Estimates, from a fitted model

ML-estimated bulk modulus [GPa]
SrSiF6, 52
LaCoGa5O10, 163
GaP0.76Sb0.24, 79
NdHoGe2O7, 133
Ta0.78W0.22, 217
HoCO3Br, 66
K1.05Rb0.95MgC2O6, 48.7
As2BaS6, 24.3